In place of calculations or measurements, all entries below give a machine-learned model's estimate of what the named method would yield. Some random noise has been added.

Next is a single PBi3V defect in diamond cubic Si, where estimated HSE puts the total binding energy (neutral cluster relative to all its separate neutral parts, positive if bound) at about 7.15 eV.
Going by estimated HSE, the E_b (neutral defects, positive means attraction) for the Bi–Ni complex (Bi_Si–Ni_i) in zincblende SiGe (F-43m, modeled as an ordered alloy) should be about 0.7 eV.
Within the estimated HSE approximation, the pair binding energy (neutral pair from neutral constituents, positive if bound) for B on Si's site next to Re on Ge's site in zinc-blende SiGe (F-43m, an ordered alloy) takes the value 0.30 eV.
For the defect in Si made by adding one Ag atom in an interstitial position to a cluster of two S substituted next to a vacancy, the sequential binding energy (energy with which the preformed neutral cluster holds one further neutral interstitial) at the estimated HSE level of theory is 3.8 eV.
As for the manganese–carbon complex (Mn_Ge–Cᵢ) in zinc blende SiGe (ordered alloy structure), the pair binding energy for neutral pair from neutral constituents (positive = bound) with estimated HSE comes out at about 2.8 eV.
Using estimated HSE, we find that the incremental binding energy (separate cluster and interstitial minus the combined complex, all neutral) for N at an interstitial site trapped by a monovacancy with one Sn substituted in its first shell in diamond-cubic Ge (Fd-3m, No. 227) is 2.93 eV.
We report the estimated HSE E_bind for neutral defects (positive means attraction) for a pair made of Hf at an interstitial site and a substitutional La impurity in Si as 2.6 eV.
Estimated complex binding energy (neutral defects, isolated defects minus complex) for the complex formed by aluminum incorporated on the silicon sublattice and an interstitial lithium atom in zinc-blende Si0.5Ge0.5 (ordered alloy structure) (estimated HSE): about 1.4 eV.
For Ag at an interstitial site trapped by a dopant-vacancy complex of composition Se2V in diamond-cubic Ge (Fd-3m), we find the estimated HSE trap binding energy (last interstitial only, all species neutral, positive if trapped) to be 2.78 eV.
[estimated HSE] The binding energy (positive means attraction) for neutral pair from neutral constituents for a substitutional arsenic atom next to a substitutional ruthenium atom (AsSi–RuSi) in diamond cubic Si (Fd-3m) is about 1.5 eV.
Next is a complex of a tin dopant on a silicon site and a magnesium dopant on a germanium site (Sn(Si)–Mg(Ge)) in zinc blende Si₀.₅Ge₀.₅ (No. 216, compositionally ordered alloy), where estimated HSE puts the binding energy Eb (> 0 is attractive) for neutral defects at 0.01 eV.
The estimated HSE result for the complex binding energy (neutral pair from neutral constituents, positive means attraction) of a magnesium–hafnium defect pair (Mg_Si–Hf_Ge) in zinc-blende Si₀.₅Ge₀.₅ (an ordered alloy) is 1.1 eV.
Using estimated HSE, we find that the complex binding energy (energy cost of separating the pair) for neutral pair from neutral constituents for a pair made of a Sc substitutional on Si and a Hf substitutional on Si in zinc-blende Si0.5Ge0.5 (atomically ordered alloy) is 0.9 eV.
System: Au at an interstitial site neighboring a substitutional Au atom (Au_i–Au_Si) in diamond cubic Si; functional: estimated HSE; E_bind (> 0 is attractive) for neutral defects: 1.49 eV.
With the estimated HSE functional, the E_b for neutral defects (energy released on pairing) for interstitial Mn next to interstitial S in zinc-blende SiGe (F-43m, an ordered alloy) works out to 1.0 eV.
The value we adopt for the estimated HSE pair binding energy (> 0 is attractive) for neutral defects of the complex formed by a Nb substitutional on Ge and a Ni substitutional on Si in zincblende Si₀.₅Ge₀.₅ (F4̄3m, ordered arrangement of the alloy atoms) is 2.0 eV.
